Estimates, from a fitted model

For each compound: ML-estimated band gap [eV]; ML-estimated thermal conductivity λ [W/(cm K)]; ML-estimated Debye characteristic temperature [K]; ML-estimated melting point [kelvins]
tetragonal CrSrO<sub>2</sub>Br (I4/mmm) | 2.34 0.0246 303 1810
Ag<sub>3</sub>Nd<sub>2</sub>KTe<sub>5</sub> | 1.22 0.0061 172 1237
tetragonal PrSeI (P4/nmm) | 2.45 0.0091 170 1474
tetragonal Pb<sub>2</sub>Gd<sub>2</sub>S<sub>2</sub>O<sub>5</sub> (I4/mmm) | 2.15 0.0154 265 1476
SnCu<sub>2</sub>BeTe<sub>4</sub> | 0.85 0.0373 235 1058
FeInSe<sub>3</sub> | 0.92 0.0187 189 1122
SmCsSiSe<sub>4</sub> | 2.66 0.0074 166 1306
K<sub>3</sub>Sb<sub>0.94</sub>Nd<sub>0.06</sub>S<sub>4</sub> | 2.83 0.0095 185 944
Y3CsSiSe7 | 2.28 0.0073 212 1519
Cr3Te0.9W0.1Cl3O6 | 1.93 0.0382 355 1266
AgCoSe<sub>2</sub> | 0.42 0.0444 207 1083
Ca<sub>2</sub>NdInTe<sub>4.25</sub>Se<sub>0.75</sub> | 1.42 0.0068 195 1373
SrBi2B4O10 | 3.56 0.0150 337 1172
Co<sub>3</sub>P<sub>2</sub>Ir<sub>2</sub>O<sub>12</sub> | 2.04 0.0400 397 1434
Ca<sub>3</sub>P<sub>3</sub>ClO<sub>10</sub> | 7.25 0.0223 495 1526